Cs2NaErCl6 (Fm-3m), Ho on Na's site / ML-r²SCAN+rVV10 with HSE06 band edges (remark: further charges may be stable; 4f levels left out) / transition level below conduction band (+1/0) 0.9 eV
YAl3C3 (Pbca), Li_{i} defect / ML-r²SCAN with HSE06 band edges (remark: further charges may be stable) / transition level below conduction band (+1/0) 0.0 eV
ordered BeSe0.25S0.75 (P-43m), S_{Be} defect / ML-r²SCAN with HSE06 band edges (remark: further charges may be stable) / transition level below conduction band (+1/0) 2.8 eV
ZnS (F-43m), Cr_{Zn} defect / ML-HSE06 hybrid DFT (remark: further charges may be stable) / transition level below conduction band (+1/0) 2.4 eV